Estimates, from a fitted model

ML-estimated band gap [electronvolts]
K2ZnSiSe4: 3.05
CsYb$_{2}$Sn$_{2}$I$_{2}$Cl$_{21}$: 2.47
TbCd$_{3}$P$_{3}$: 1.00
Na0.5Ag0.5F: 4.21
ZnSiAg$_{2}$Te$_{4}$: 1.60
Bi$_{0.8}$Y$_{0.2}$O$_{2}$: 2.24
Si0.2Ge0.8O2 (P213): 5.46
RbBa$_{2}$Ag$_{3}$N$_{5}$: 1.37
K$_{2}$Sb$_{8}$Se$_{13}$: 1.20
Ag$_{2}$Ga$_{2}$SiSe$_{6}$: 2.33
TbCr$_{0.25}$Cu$_{0.75}$O$_{3}$: 1.49
Ba$_{3}$CoN$_{3}$: 0.42
MnLa2GeO6: 2.70
MnGaPO: 1.16
FeH$_{6}$N$_{2}$Cl$_{2}$: 3.06
Sc$_{2}$TiSe$_{5}$: 0.30